Within ML-r²SCAN, Os5ZnGe4 (#123) is found to have a K_0 of 250 GPa. Nb5W4Rh (#123) was studied in ML-HSE, where its predicted VBM–CBM gap equals 0.00 eV. Within an ML model of a dielectric-dependent hybrid with spin–orbit coupling, the β-In0.5Al1.5O3/β-Ga0.75Al1.25O3 interface, strained to β-In2O3 (001) (remark: this method failed a lab check) is found to have a valence-band offset (β-Al1.5In0.5O3 minus β-Al1.25Ga0.75O3) of -0.10 eV. P_{S} in LuYS3 (#63) was studied in an ML model of the study of a defect (r²SCAN, against HSE06's band edges) (remark: further charges may be stable), where its E_form (mid-gap Fermi level, growth conditions favoring the defect) equals 1.32 eV. Gd2BiO2 (103) on Rb2Se3 (110) was studied in ML-r²SCAN+rVV10 with HSE06 band edges (remark: this method failed a lab check; 4f levels left out), where its Schottky barrier to the conduction band equals 0.53 eV. AlGeTe (#166) was studied in ML-r²SCAN, where its r2SCAN-calculated ε_inf equals 8.8. Within an ML model of a dielectric-dependent hybrid with spin–orbit coupling, the β-Ga0.75Al1.25O3/β-Al0.75In0.5Ga0.75O3 interface, strained to β-AlGaO3 (010) (remark: this method failed a lab check) is found to have a conduction-band offset (β-Al0.75In0.5Ga0.75O3 minus β-Al1.25Ga0.75O3) of -1.52 eV. V_{O} in Mg5BeO6 (#12) (in the growth that favours it most) was studied in ML-r²SCAN with HSE06 band edges (remark: further charges may be stable), where its ΔH_f (E_F = E_VBM + E_g/2) equals 1.39 eV. Within ML-r²SCAN, the V3Sb–β-Ga2O3 (001) interface is found to have an interface energy of 0.26 J m⁻². Within ML-r²SCAN, the (10-1) surface of CaGd4Si5TeO20 (P-1) (from the bulk band edges) is found to have an ionization potential of 7.19 eV. non-crystalline ZnSnGaOx (Zn:Sn:Ga = 39:37:24) was studied in ML-r²SCAN+rVV10 (remark: a learned potential made the glass), where its Young's modulus equals 115 GPa. monolayer BiOCl on an Au (100) electrode was studied in ML-r²SCAN+rVV10 with HSE06 band edges (remark: this method failed a lab check), where its Schottky barrier to the conduction band equals 0.00 eV.